Surrogate-model predictions

ML-estimated HSE06 hybrid DFT run on wurtzite GaN [P63mc], W on Ga's site next to interstitial Fe finished: binding energy (positive if they attract) (W_Ga(+1) + Fe_i(+1) → W_Ga–Fe_i(+2)) = -0.04 eV
estimated HSE06 hybrid DFT run on ferroelectric orthorhombic hafnium oxide, Be_Hf–P_O finished: binding energy (positive if they attract) (Be_Hf(0) + P_O(+5) → Be_Hf–P_O(+5)) = 5.74 eV
ML-estimated HSE06 hybrid DFT run on beta-gallium oxide, Mo_Ga–V_O finished: binding energy (positive if they attract) (Mo_Ga(+2) + v_O(+2) → Mo_Ga–v_O(+4)) = -1.22 eV
ML-predicted HSE06 hybrid DFT run on bixbyite indium oxide [Ia-3], Hf_In–P_In finished: binding energy (positive if they attract) (between neutral defects) = 0.37 eV